Machine-learning estimates, not calculations

compound & space group & case & functional & remark & result \\
\hline
monoclinic hafnium(IV) oxide & P21/c, monoclinic & Si-Na pair (Si_Hf–Na_i) & surrogate HSE06 & - & binding energy of the complex (energy cost of separating the pair) for neutral pair from neutral constituents 1.87 eV \\
gallium mononitride (GaN) & - & Be-H pair (Be_i–H_i) & ML-predicted HSE06 & shallow levels aren't counted & E(3+/1+) - E_VBM 1.44 eV \\
baddeleyite (zirconium(IV) oxide) & - & Ti-Mn pair (Ti_Zr–Mn_i) & estimated HSE06 & shallow levels aren't counted & E(4+/3+) - E_VBM 1.18 eV \\
4H-carborundum & P63mc, hexagonal & Y-vacancy pair (YSi–VC) & ML-predicted HSE06 & - & binding energy of the complex (energy cost of separating the pair) for Y_Si¹⁻ + V_C⁰ -> (Y_Si-V_C)¹⁻ 3.06 eV \\